Estimates, from a fitted model

Table. ML-estimated band gap [electronvolts].
Li0.95Na0.05FeO2 (R-3m) = 2.0
Y₀.₅La₀.₅LiP₂Se₆ = 2.2
Ga₆Na₂Pb₂Se₁₅Y₂ = 2.2
Cu₂Bi₀.₂₅Hg₀.₇₅In₂S₅ = 1.2
InSnAsS = 0.60
CsCeAg₀.₂Cu₀.₈S₃ = 1.6
Ca2Nb2O15Te4 = 3.5
Pd0.94Sn0.06Sb2S4 = 1.1